Approximate values from a learned model for real and hypothetical materials (not first-principles results)

lead iodide (0001) [P63mc] [4H polytype] grown on silicon nitride (10-10) [P63/m], coincidence cell 2 | ML-r2SCAN+rVV10 with HSE06 band edges | valence band lineup (PbI2 measured from Si3N4): 0.1 eV
sodium fluoride (100) [Fm-3m] grown on Ba2TiSi2O8(100) [P4bm] | ML-r2SCAN+rVV10 with HSE06 band edges | valence band lineup (NaF measured from Ba2TiSi2O8): -1.4 eV
tin dioxide (110) [P42/mnm] grown on RbHoSe2(11-20) [R-3m], coincidence cell 4 | ML-r2SCAN+rVV10 with HSE06 band edges (remark: 4f levels left out) | valence band lineup (SnO2 measured from RbHoSe2): -2.5 eV
barium triselenide (100) [P-421m] grown on ceria(110) [Fm-3m] | ML-r2SCAN+rVV10 with HSE06 band edges | valence band lineup (BaSe3 measured from CeO2): 1.5 eV
lead fluoride (110) [Fm-3m] grown on cobalt chromite (110) [Fd-3m], coincidence cell 2 | ML-r2SCAN+rVV10 with HSE06 band edges | valence band lineup (PbF2 measured from CoCr2O4): -1.8 eV
I41/a SrMoO4(101) on R-3c AlF3(10-11) | ML-r2SCAN+rVV10 with HSE06 band edges | valence band lineup (SrMoO4 measured from AlF3): 3.4 eV
iron trigallide (111) [P42/mnm] grown on RbPrSe2(10-14) [R-3m], coincidence cell 3 | ML-r2SCAN+rVV10 with HSE06 band edges (remark: 4f levels left out) | valence band lineup (FeGa3 measured from RbPrSe2): 1.2 eV
silica(001) [I-42d] grown on CaMg2Sb2(0001) [P-3m1] | ML-r2SCAN+rVV10 with HSE06 band edges | valence band lineup (SiO2 measured from CaMg2Sb2): -5.2 eV